Task: estimate the ML-r²SCAN+rVV10 result for a-(Al2O3)0.306(HfO2)0.558(La2O3)0.054(SiO2)0.082 (remark: a learned potential made the glass).
Answer: density ρ 6.34 g/cm^3

Q: What does ML-r²SCAN give for the amorphous SiO2/HfO2 interface modified by an oxide layer of 75 at.% Ta and 25 at.% Mg on a cation basis (remark: a learned potential made the glass; this method failed a lab check; the HfO2 is largely crystalline)?
A: The ΔVt is -0.155 V.

Q: What does ML-HSE06 give for LiGa10AgS16 (space group P-42m)?
A: The ε_inf is 5.21.

Task: estimate the ML-r²SCAN result for trigonal Ba1 O6 Te1 Zr1 (space group P312).
Answer: static relative permittivity 11.6

Q: What does ML-HSE06 give for a Ti vacancy (V_{Ti}) in rhombohedral Ca2 O16 Ti7 (space group R-3) (remark: further charges may be stable)?
A: The (+1/0) defect level above the top of the valence band is 1.25 eV.

Q: What does ML-r²SCAN give for the (221) surface plane of orthorhombic ordered Mg0.625Hg0.375 (space group Cmmm)?
A: The DFT-r2SCAN adsorption energy of atomic sulfur is -1.86 eV.

Q: What does ML-r²SCAN and r²SCAN+rVV10 give for CdI (space group Pnnm)?
A: The static relative permittivity is 10.9.

Q: What does ML-r²SCAN give for cubic C1 O5 Sn2 (space group I-43m)?
A: The formation energy from the elements is -1.41 eV atom⁻¹.

Q: What does ML-r²SCAN give for Tc3Co on amorphous ZrO2 (remark: a learned potential made the glass; this method failed a lab check)?
A: The effective workfunction Φ_eff is 4.28 eV.

Task: estimate the ML-r²SCAN result for orthorhombic Ag1 Ba1 In6 (space group Cmmm).
Answer: plasma energy 4.82 eV

Q: What does an ML model of a dielectric-dependent hybrid + SOC give for KTa0.5Sb0.5O3/Sr0.5Pb0.5TiO3, coherently strained to (001)-oriented Sr0.5Pb0.5Zr0.75Ge0.25O3 (remark: this method failed a lab check)?
A: The CBO (Sr0.5Pb0.5TiO3 relative to KTa0.5Sb0.5O3) is -0.84 eV.

Task: estimate the ML-r²SCAN result for tetragonal In2 O5 Se1 Sr3 (space group P4/mmm) (remark: without LO-TO splitting).
Answer: highest optical phonon frequency at Γ 704 cm-1

Q: What does ML-r²SCAN give for AgPr3Ge4O13 (space group P-1)?
A: The clamped-ion permittivity ε_∞ computed with the r2SCAN functional is 3.59.

Q: What does ML-DD-RSH-CAM give for substitutional Pt on the Li site (Pt_{Li}) in tetragonal Li2CN2 (dilithium cyanamide) (space group I4/mmm) (remark: further charges may be stable)?
A: The (0/−1) defect level above the top of the valence band is 4.76 eV.

Q: What does ML-r²SCAN give for monoclinic Al1 O6 V1 Y2 (space group P21/c)?
A: The estimated energy band gap is 0.69 eV.

Task: estimate the ML-r²SCAN result for a dilute Nb solute in Ru (space group Fd-3m).
Answer: E_sol relative to the pure solute element -0.77 eV

Q: What does ML-r²SCAN give for rhombohedral B4 O6 Tl1 (space group R-3) (at 300 K)?
A: The lattice contribution to thermal conductivity in the isotopically pure limit is 1.81 W m⁻¹ K⁻¹.

Q: What does ML-r²SCAN+rVV10 give for LaCuO2 (01-12) grown on LaSF (001) (remark: this method failed a lab check)?
A: The ideal work of separation is 0.83 J m-2.

Task: estimate the ML-HSE06 + SOC result for ZnSeTe (18.75% Te)/Al0.5625Ga0.4375As0.6875P0.125Sb0.1875, coherently strained to (001)-oriented In0.0625Ga0.9375P (remark: this method failed a lab check).
Answer: VBO (ZnSe0.8125Te0.1875 relative to Al0.5625Ga0.4375As0.6875P0.125Sb0.1875) -0.61 eV

Q: What does ML-r²SCAN+U give for the (100) surface of K2Ni(SeO4)2·6H2O (space group P21/c) (from the bulk band edges)?
A: The IP is 6.82 eV.

Q: What does ML-r²SCAN give for a-Ga15Ge23Te59S3 (remark: a learned potential made the glass)?
A: The static relative permittivity is 22.5.

Task: estimate the ML-r²SCAN with HSE06 band edges result for H in an interstitial position (H_{i}) in cubic Ir1 P1 S1 (space group P213) (in the growth that favours it most) (remark: further charges may be stable).
Answer: formation energy for E_F in the middle of the band gap 2.00 eV

Q: What does ML-r²SCAN+rVV10 give for the In (101)/ThH2-type Pt2Si (101) interface (remark: this method failed a lab check)?
A: The ideal work of separation is 2.09 J m-2.

Q: What does ML-HSE06 with spin-orbit coupling where it matters, averaged at 300 K, over all directions give for monoclinic As2 P1 Sr1 (space group C2/m) (carriers: holes)?
A: The average hole effective mass (HSE06) is 0.40 m₀.

Q: What does ML-r²SCAN give for tetragonal Ga1 Rh2 Zn1 (space group I4/mmm)?
A: The plasma energy is 6.27 eV.

Q: What does ML-r²SCAN+rVV10 give for KPtIn (space group P21/c)?
A: The estimated energy band gap is 0.00 eV.

Q: What does ML-r²SCAN+rVV10 with HSE06 band edges give for the CaMg2Sb2 (0001)/CoF2 (100) interface?
A: The VBO (CaMg2Sb2 relative to CoF2) is 3.20 eV.

Task: estimate the ML-r²SCAN result for a neutral Ga vacancy (V_{Ga}) in cubic Ga2 Ir1 (space group Fm-3m) (Ga-rich).
Answer: ΔE_f 1.63 eV

Q: What does ML-r²SCAN and r²SCAN+rVV10 give for triclinic Pd2 S9 Sb2 Si2 (space group P-1)?
A: The ε_inf is 7.48.

Task: estimate the ML-r²SCAN+rVV10 result for Ru2Si (010) grown on Gd3NbO7 (100) (remark: this method failed a lab check).
Answer: ideal work of separation 1.40 J m-2

Q: What does ML-r²SCAN give for orthorhombic F3 Ru1 Sr3 (space group Cmce)?
A: The estimated energy band gap is 0.00 eV.

Task: estimate the ML-r²SCAN result for a neutral Sb vacancy (V_{Sb}) in hexagonal Pt1 Sb1 (space group P63/mmc) (Sb-rich).
Answer: ΔE_f 1.53 eV